Task: estimate the ML-r2SCAN result for NiLu on amorphous Al2O3 (remark: a learned potential made the glass; this method failed a lab check).
Answer: metal gate effective work function 3.44 eV

Task: estimate the ML-r2SCAN result for crystalline Nb3Al on amorphous HfO2 (remark: a learned potential made the glass; this method failed a lab check).
Answer: metal gate effective work function 3.76 eV

Q: What does ML-r2SCAN give for Ti₃Mn on amorphous Al₂O₃ (remark: a learned potential made the glass; this method failed a lab check)?
A: The metal gate effective work function is 3.67 eV.

Q: What does ML-r2SCAN give for Mo₃Ni on amorphous SiO₂ (remark: a learned potential made the glass; this method failed a lab check)?
A: The metal gate effective work function is 4.15 eV.

Q: What does ML-r2SCAN give for AuPd on amorphous ZrO₂ (remark: a learned potential made the glass; this method failed a lab check)?
A: The metal gate effective work function is 4.97 eV.

Q: What does ML-r2SCAN give for Al₃Ba on amorphous SiO₂ (remark: a learned potential made the glass; this method failed a lab check)?
A: The metal gate effective work function is 2.94 eV.

Q: What does ML-r2SCAN give for crystalline Ni₃Nb on amorphous Al₂O₃, with 2 O/nm² at the interface (remark: a learned potential made the glass; this method failed a lab check)?
A: The metal gate effective work function is 4.50 eV.

Q: What does ML-r2SCAN give for BeIr on amorphous ZrO2 with 2 O/nm² between them (remark: a learned potential made the glass; this method failed a lab check)?
A: The metal gate effective work function is 4.31 eV.

Task: estimate the ML-r2SCAN result for Ba₃Rh on amorphous ZrO₂ (remark: a learned potential made the glass; this method failed a lab check).
Answer: metal gate effective work function 3.53 eV

Q: What does ML-r2SCAN give for Zr on amorphous ZrO₂, with 4.5 O/nm² at the interface (remark: a learned potential made the glass; this method failed a lab check)?
A: The metal gate effective work function is 3.54 eV.

Q: What does ML-r2SCAN give for Al₃Fe on amorphous ZrO₂ (remark: a learned potential made the glass; this method failed a lab check)?
A: The metal gate effective work function is 3.62 eV.

Task: estimate the ML-r2SCAN result for Ta₃Si on amorphous Al₂O₃, with 7 O/nm² at the interface (remark: a learned potential made the glass; this method failed a lab check).
Answer: metal gate effective work function 4.33 eV

Task: estimate the ML-r2SCAN result for largely disordered Cd₃Al on amorphous HfO₂, with 4.5 O/nm² at the interface (remark: a learned potential made the glass; this method failed a lab check).
Answer: metal gate effective work function 4.18 eV

Q: What does ML-r2SCAN give for crystalline Ti₃Bi on amorphous HfO₂ (remark: a learned potential made the glass; this method failed a lab check)?
A: The metal gate effective work function is 3.59 eV.

Task: estimate the ML-r2SCAN result for Au₃Pd on amorphous SiO₂ (remark: a learned potential made the glass; this method failed a lab check).
Answer: metal gate effective work function 4.93 eV

Task: estimate the ML-r2SCAN result for crystalline Ti₃Cu on amorphous Al₂O₃ (remark: a learned potential made the glass; this method failed a lab check).
Answer: metal gate effective work function 3.74 eV

Q: What does ML-r2SCAN give for crystalline MoNi on amorphous HfO₂ (remark: a learned potential made the glass; this method failed a lab check)?
A: The metal gate effective work function is 4.24 eV.

Task: estimate the ML-r2SCAN result for BiSr on amorphous ZrO₂ (remark: a learned potential made the glass; this method failed a lab check).
Answer: metal gate effective work function 3.61 eV

Q: What does ML-r2SCAN give for Re3Y on amorphous HfO2 with 4.5 O/nm² between them (remark: a learned potential made the glass; this method failed a lab check)?
A: The metal gate effective work function is 3.67 eV.

Q: What does ML-r2SCAN give for Ba₃Au on amorphous HfSiO₄ (remark: a learned potential made the glass; this method failed a lab check)?
A: The metal gate effective work function is 3.63 eV.

Q: What does ML-r2SCAN give for Pt3Ag on amorphous Al2O3 (remark: a learned potential made the glass; this method failed a lab check)?
A: The metal gate effective work function is 4.81 eV.

Q: What does ML-r2SCAN give for Be₃Co on amorphous ZrO₂, with 2 O/nm² at the interface (remark: a learned potential made the glass; this method failed a lab check)?
A: The metal gate effective work function is 3.72 eV.

Q: What does ML-r2SCAN give for TiZn on amorphous SiO₂ (remark: a learned potential made the glass; this method failed a lab check)?
A: The metal gate effective work function is 3.97 eV.

Q: What does ML-r2SCAN give for crystalline RuTi on amorphous ZrO2 (remark: a learned potential made the glass; this method failed a lab check)?
A: The metal gate effective work function is 3.83 eV.